Estimates for ideal, clean interfaces

In (101) [I4/mmm] on a Ca2Si (100) [Pnma] substrate / ML-r2SCAN+rVV10 (remark: this method failed a lab check: work of separation) / work of separation 1.3 J/m²